* amorphous SiO2/HfO2 with an oxide layer of 75% Ca and 25% Dy: ML-DFT (r2SCAN) (remark: a learned potential made the glass; this method failed a lab check; the HfO2 is largely crystalline) threshold voltage shift -0.770 V
* Y4Bi3P (Cmmm): ML-r2SCAN+rVV10 unscreened plasma frequency 2.06 eV
* Sr4OSe2Te (Imma): ML-r2SCAN+rVV10 formation enthalpy -2.37 eV/atom
* CuScS2(11-20) [P3m1]/BiInO3(100) [Pna21] interface: ML-r2SCAN+rVV10 with HSE06 band edges valence band offset ΔE_v (positive if lower in BiInO3) 1.94 eV
* Y5FeAu2 (Pbam), (1 0 1) facet: ML-RPBE Cl adsorption energy (RPBE) -2.86 eV
* RbLiTlI3 (P21/m): ML-r2SCAN and r2SCAN+rVV10 electronic dielectric constant 3.59
* Ta4WZr (P4/mmm): ML-DFT (r2SCAN) formation enthalpy 0.01 eV/atom
* Y5PdV4 (P4/mmm): ML-DFT (r2SCAN) unscreened plasma frequency 2.07 eV
* Sr2Mg(CO3)3 (C2): ML-DFT (r2SCAN) high-frequency dielectric constant ε_∞ (r2SCAN) 2.65
* Ti7SnO16 (P21/m): ML-DFT (r2SCAN) hole effective mass 2.98 m_0
* Ag3NbSe2S2 (Cmm2), Nb_Ag defect: ML-hybrid DFT (HSE06) (remark: further charges may be stable) (-1/0) level relative to the valence band maximum 2.06 eV
* Sr3ZnAl3Ge2 (P-62m): ML-DFT (r2SCAN) estimated electronic band gap 0.00 eV
* Ta2Rh5Ge (P4/mmm): ML-DFT (r2SCAN) ρ(300 K) 41.2 μΩ cm
* Cd2SO5 (P21/c), neutral O vacancy, O-rich: ML-DFT (r2SCAN) formation energy E_f 2.71 eV
* BaSrCuO3 (Imm2): ML-DFT (r2SCAN) high-frequency dielectric constant ε_∞ (r2SCAN) 5.43
* Nb3Ge17Pt12 (Cm), Pt/Nb site exchange, charge: 0: ML-DFT (r2SCAN) formation energy of a close antisite pair 1.65 eV
* LiGeSbTe3 (P1): ML-r2SCAN+rVV10 formation enthalpy -0.34 eV/atom
* Cs2Bi2(SeO3)3F2 (Cm), V_Cs migration, ion charge: 1, path: the easiest: ML-r2SCAN on a learned potential's paths E_m 0.76 eV
* C18H48GeSi4 (R3): ML-r2SCAN+rVV10 hole effective mass 18.4 m_0
* Nb3Sn on Si(110), with segregated Mg: ML-r2SCAN with HSE06 band edges (remark: this method failed a lab check) n-SBH 0.32 eV
* Ba8Au3N (Cmc21), (1 1 0) facet: ML-DFT (r2SCAN) work function 2.38 eV
* Rh2Sb/CdSe(0001) interface: ML-r2SCAN with HSE06 band edges (remark: this method failed a lab check) n-SBH -0.02 eV
* GaAs/GaAs0.4375P0.5625 heterostructure on a (001) GaAs0.875P0.125 substrate: ML-HSE06 + SOC (remark: this method failed a lab check) valence band offset ΔE_v (positive if lower in GaAs0.4375P0.5625) 0.21 eV
* TiAl(101) in contact with WB(112): ML-r2SCAN+rVV10 (remark: this method failed a lab check) W_sep 4.10 J/m2
* MgScCrSe4 (Imma), at 300 K: ML-DFT (r2SCAN) isotopically pure lattice thermal conductivity 8.6 W/mK
* single-layer SnSe supported on Al(110): ML-r2SCAN+rVV10 unrelaxed W_sep 1.04 J/m2
* Ba2Zr3Se4S4 (C2/m): ML-r2SCAN+rVV10 conduction-band effective mass 0.70 m_0
* single-layer arsenene supported on Ni(111): ML-r2SCAN+rVV10 with HSE06 band edges (remark: this method failed a lab check) n-SBH 0.86 eV
* Bi3BO7 (P21), (100) surface, from the bulk band edges: ML-r2SCAN+U IP 5.46 eV
* LiHoCdP2 (P4mm): ML-DFT (PBEsol) bulk modulus 68 GPa
* IrSiAsP (Pm): ML-hybrid DFT (HSE06) estimated electronic band gap 0.46 eV
* single-layer GeS supported on Co(0001): ML-r2SCAN+rVV10 unrelaxed W_sep 2.47 J/m2